Values estimated by a neural network

When V8Ti13Ba8BO49 (Pc) is calculated with ML-r2SCAN+U, the hole mass is 13.3 mₑ.
We ran ML-HSE06 with spin-orbit coupling where it matters, averaged at 300 K, over all directions on KAlP (C2/m) and found that its average effective mass of holes with the HSE06 hybrid functional is 0.68 mₑ.
We ran ML-r²SCAN on ScGe3N5 (P-1) and found that its hole mass is 1.87 mₑ.
We ran ML-r2SCAN+rVV10 on Sr3As4O12Br2 (R-3) and found that its hole mass is 3.16 mₑ.
When PuCoRbCl6 (P312) is calculated with ML-r2SCAN+rVV10, the hole mass is 38 mₑ.
We ran ML-r²SCAN on AlTa3(PO4)6 (R3) and found that its hole mass is 12.1 mₑ.
When ordered GaAs0.75P0.25 (P-43m) is calculated with ML-r2SCAN+rVV10, the hole mass is 0.37 mₑ.
When VFe7O8F10 (C2/c) is calculated with ML-r2SCAN+rVV10, the hole mass is 3.03 mₑ.
We ran ML-r2SCAN+rVV10 on Cu2H17C18N12O2 (C2/m) and found that its hole mass is 12.3 mₑ.
When AmFr3F8 (I4/mmm) is calculated with ML-HSE06 with spin-orbit coupling where it matters, averaged at 300 K, over all directions, the average effective mass of holes with the HSE06 hybrid functional is 11.0 mₑ.
We ran ML-r2SCAN+rVV10 on C6H19N4O7P (P2_1) and found that its hole mass is 17.7 mₑ.
When Ta2V4O9 (C2221) is calculated with ML-r2SCAN+U, the hole mass is 11.0 mₑ.
When Ag3Ta4K3Cs3S19 (C2) is calculated with ML-r2SCAN+rVV10, the hole mass is 5.6 mₑ.
When Ge4TeWBr16 (R-3m) is calculated with ML-r2SCAN+U+rVV10, the hole mass is 5.2 mₑ.
We ran ML-r2SCAN+rVV10 on AlMgLiSe3 (Cm) and found that its hole mass is 1.22 mₑ.
We ran ML-r2SCAN+rVV10 on Be2SnSiAs4 (P21/c) and found that its hole mass is 0.35 mₑ.